amorphous Si36H37N24C3 at 2.523 g/cm³; ML-r²SCAN+rVV10 (remark: a learned potential made the glass); Young modulus 146 GPa
amorphous Zn57Ge23Al14Ga6 oxide; ML-r²SCAN+rVV10 (remark: a learned potential made the glass); Young modulus 91 GPa